These calculated values have been blurred a little, so none is exact.

The approximate r²SCAN+rVV10 functional places the unrelaxed work of separation for the 1T-TaSe2/ML GaTe junction at 0.6 J/m².
Estimated metastable transition level above valence band (-1/-2) for substitutional lanthanum on the zirconium site neighboring substitutional nitrogen on the oxygen site in monoclinic ZrHfO4 (Pc, ordered alloy phase) (approximate r2SCAN): about 1.50 eV.
The approximate r2SCAN result for the segregation energy at the deepest site of a solid solution of iridium in tantalum at a temperature of 550 K is 0.02 eV.
For substitutional tin on the hafnium site neighboring substitutional tantalum on the hafnium site in baddeleyite-type HfO2, the binding energy (positive if they attract) (Fermi level at the host's own trapped hole's level) expected from approximate HSE06 is about -0.11 eV.
In approximate r²SCAN+rVV10 with HSE06 band edges, the conduction offset (film less substrate) associated with the Ba3TiS5(001)/AgAlSe2(101) heterojunction is about 0.48 eV.
System: TaS2(0001)/Sr3SiO5(101) (remark: this method failed a lab check: work of separation); functional: approximate r²SCAN+rVV10; work of separation: 0.89 J/m².
[approximate r²SCAN+rVV10 with HSE06 band edges] The hole barrier from the lower sheet into the upper for ZrSSe on MoSi2N4 (remark: this method failed a lab check: barrier for holes) is -0.03 eV.
For substitutional gallium on the aluminum site neighboring a vacant oxygen site in sapphire (Al2O3), we find the approximate HSE06 binding energy (positive if they attract) (between neutral defects) to be 1.45 eV.
The entry for a hydrogen interstitial defect neighboring a hydrogen interstitial defect in monoclinic ZrHfO4 (Pc, ordered alloy phase) records the approximate HSE06 binding energy (positive if they attract) (between neutral defects) as about 2.7 eV.
Within the approximate r2SCAN approximation, the transition level above valence band (+3/+1) for F on O's site next to a vacancy of O in beta-Ga2O3 (C2/m) takes the value about 1.58 eV.
The entry for yttrium in hexagonal close-packed cobalt at 650 K records the approximate r2SCAN segregation energy at the deepest site as about -1.5 eV.
Using approximate r2SCAN, we find that the solute-vacancy binding energy (positive if they attract) for the indium–vacancy pair moving on the tantalum sublattice in bcc Ta is 0.24 eV.
